ML-r2SCAN+rVV10 with HSE06 band edges gives a hexagonal La(0001) contact on CaSnF₆(112̄0) (remark: this method failed a lab check) a p-type barrier height of 7.50 eV.
ML-r2SCAN+rVV10 with HSE06 band edges gives I4/mcm W5Si3(110) on Fm-3m ZrO2(111) (remark: this method failed a lab check) a p-type barrier height of 3.71 eV.
ML-r2SCAN+rVV10 with HSE06 band edges predicts that Fm-3m TiC(100) on P63/mmc WSe2(0001) (remark: this method failed a lab check) has a p-type barrier height of 0.71 eV.
ML-r2SCAN+rVV10 with HSE06 band edges predicts that Cmcm TaB(010) on Fd-3m Ge(100) (remark: this method failed a lab check) has a p-type barrier height of 0.06 eV.
ML-r2SCAN+rVV10 with HSE06 band edges gives a Zr(0001) contact on ScVO₄(101) (remark: this method failed a lab check) a p-type barrier height of 3.84 eV.
ML-r2SCAN+rVV10 with HSE06 band edges predicts that Cmcm YGe(010) on P63/mmc BaAgSb(10-10) (remark: this method failed a lab check) has a p-type barrier height of -0.01 eV.
ML-r2SCAN+rVV10 with HSE06 band edges predicts that a NiSi(111) contact on Ba₂ZrO₄(001), lattice match 2 (remark: this method failed a lab check) has a p-type barrier height of 3.78 eV.
ML-r2SCAN+rVV10 with HSE06 band edges gives P213 RhSi(110) on C2/c Y2SiO5(10-1) (remark: this method failed a lab check) a p-type barrier height of 4.21 eV.
ML-r2SCAN+rVV10 with HSE06 band edges gives a Ta(110) contact on Sr₃P₂O₈(0001) (remark: this method failed a lab check) a p-type barrier height of 4.88 eV.
ML-r2SCAN+rVV10 with HSE06 band edges predicts that a Pd₃Sn(110) contact on MgO(100) (remark: this method failed a lab check) has a p-type barrier height of 3.15 eV.
ML-r2SCAN+rVV10 with HSE06 band edges gives a Mo(111) contact on AlN(112̄0) (remark: this method failed a lab check) a p-type barrier height of 3.08 eV.
ML-r2SCAN+rVV10 with HSE06 band edges gives a RuAl(100) contact on LiCl(100) (remark: this method failed a lab check) a p-type barrier height of 4.68 eV.
ML-r2SCAN+rVV10 with HSE06 band edges predicts that an Y₂BiO₂(103) contact on ZrSe₃(001) (remark: this method failed a lab check) has a p-type barrier height of 0.69 eV.
ML-r2SCAN+rVV10 with HSE06 band edges predicts that Fm-3m Ag(100) on I-42d CdSiAs2(110) (remark: this method failed a lab check) has a p-type barrier height of 0.67 eV.
ML-r2SCAN+rVV10 with HSE06 band edges predicts that Pm-3m CoAl(110) on Cmc21 Ca3Ti2O7(100) (remark: this method failed a lab check) has a p-type barrier height of 3.40 eV.
ML-r2SCAN+rVV10 with HSE06 band edges gives P4/mmm CoPt(001) on P-3m1 Nd2O3(0001) (remark: this method failed a lab check; 4f levels left out) a p-type barrier height of 3.42 eV.